# Approximate values from a learned model for real and hypothetical materials (not calculations)

[ML-r2SCAN+rVV10] tetragonal MgAu2As2S6 (P4), at a temperature of 300 K: lattice thermal conductivity without isotope scattering = 1.0 W m-1 K-1
[ML-DFT-r2SCAN] Y4Si3S12 (R3c), at 300 K: lattice thermal conductivity without isotope scattering = 0.6 W m-1 K-1